Estimates, from a fitted model

Columns: ML-estimated in-plane lattice constant [Å]; ML-estimated melting point T_m [K]; ML-estimated formation enthalpy [eV/at.]; ML-estimated volume per atom V₀ [Å³]
Si2W3C2 (space group #139) | 3.27 2284 -0.16 12.02
Ba2CaV2O8 (space group #166) | 5.88 1869 -3.1 14.93
Ca0.9Cd0.1HBr (space group #129) | 4.35 967 -1.5 20.2
SrFe2Sb0.86N1.14 (space group I4/mmm) | 3.87 1510 -0.56 16.81
Zn0.9In0.1S (space group #186) | 4.01 1682 -1.0 20.4
YHoNi (space group #189) | 7.9 1195 -0.33 23.5
Tl2Pd8Se (space group P4/mmm) | 4.04 1272 -0.25 16.45
Cu0.01F6K2LiPd0.99 (space group #225) | 7.5 989 -2.5 13.63
NbAlCu2 (space group #223) | 5.72 1420 -0.22 14.07
CaOs6 (space group #194) | 4.74 2630 0.05 15.53
YbCoS2 (space group #166) | 4.05 1569 -1.4 17.86
InBi2IO4 (space group #123) | 3.90 1310 -1.4 17.86
Cr2NaBiO8 (space group #82) | 5.16 1000 -1.7 13.12
B0.9733Re0.0267 (space group #229) | 6.6 2238 -0.08 7.34
Mn2.128Ti0.532Rh5B2 (space group #127) | 9.4 1701 -0.50 12.38
Sr2Sb3 (space group #164) | 8.6 1306 -0.9 33.4
Ca0.76Y0.24F2.34 (space group Fm-3m) | 6.7 1449 -4.3 13.21
SrNa10Pb12 (space group #217) | 11.0 684 -0.26 31.1
DyCo4P9Ge3 (space group #204) | 8.1 1438 -0.54 14.94
Pb0.516Cd0.398Sr0.0595Ca0.0255F2 (space group #225) | 5.84 1059 -2.5 15.36
GdCuSiAs (space group #129) | 4.00 1560 -0.74 18.23
C3MnS3 (space group #176) | 9.7 788 0.01 19.37
Pr2ZnGeO5 (space group #140) | 7.4 1632 -2.8 13.89
Sr2RhSbO6 (space group #87) | 5.70 2075 -2.3 12.55
TmZn0.85Sb0.15 (space group #221) | 4.58 1459 -0.55 22.4
Dy4Si6Rh7 (space group #229) | 7.7 2192 -1.1 16.22
Cr5NiB2 (space group #140) | 6.19 1839 -0.28 10.02
Dy2GaGe2 (space group #127) | 7.3 1518 -0.80 21.0
KMnH3Ge3O6 (space group #198) | 9.7 761 -1.4 14.36
SmB6H15S (space group P31c) | 10.3 500 -0.27 10.05
Sr2GdReO6 (space group #225) | 7.3 2164 -2.9 14.06
HoGaRh (space group #189) | 6.9 1576 -0.9 18.63